Values estimated by a neural network for materials that may not exist:

PbZr0.5Hf0.5O3–PbHf0.5Ge0.5O3 heterointerface, strained to PrScO3 (001) / an ML model of a dielectric-dependent hybrid + SOC (remark: this method failed a lab check) / electron barrier from the first layer into the second: -0.2 eV